Crystal, Space group, Case, Functional, Remark, Result
SrO (strontium monoxide), "Fm-3m, No. 225", vanadium replacing Sr, ML-hybrid DFT (HSE06), further charges may be stable, (0/1-) CTL above the VBM 4.42 eV
Ba31YO31N, "P4mm, No. 99", -, ML-DFT (r2SCAN), -, average electron effective mass 0.61 m_0
Fe3Rh4Cd, "Im-3m, No. 229", -, ML-DFT (r2SCAN), without LO-TO splitting, highest optical phonon frequency at Γ 252 1/cm
LaZn4/GaN(000-1), -, -, ML-DFT (r2SCAN), -, specific interfacial energy 0.94 J m⁻²
YxBi1−xScO3 (x = 0.5)–LaxBi1−xInO3 (x = 0.5) heterointerface on a (001) SrHfO3 substrate, -, -, an ML model of a dielectric-dependent hybrid with spin–orbit coupling, this method failed a lab check, conduction band step from Y0.5Bi0.5ScO3 to La0.5Bi0.5InO3 -0.12 eV
Rb2HfI2Br4, "I4/mmm, No. 139", -, ML-r2SCAN+rVV10, -, hole effective mass 1.26 m_0
ScMo2C2, "R-3m, No. 166", "neutral C-site vacancy, in the carbon-rich limit", ML-DFT (r2SCAN), -, defect formation energy 0.92 eV
(001)-oriented CeSnO4 surface, "Cmmm, No. 65", -, ML-r2SCAN+rVV10, -, ionisation energy 6.60 eV
(01-18)-oriented Mg3Ni3Rh2S2F14 surface, "R-3m, No. 166", from the bulk band edges, ML-DFT (r2SCAN), -, ionisation energy 6.06 eV
Tb5Cr2Se2, Cmce, -, ML-DFT (r2SCAN), -, bulk elastic modulus 58 GPa
Hf6C2ON3, "C2/m, No. 12", -, ML-DFT (r2SCAN), -, bulk elastic modulus 255 GPa
NbS/SiGe(001), -, -, ML-r2SCAN with HSE06 band edges, this method failed a lab check, n-type barrier height 0.55 eV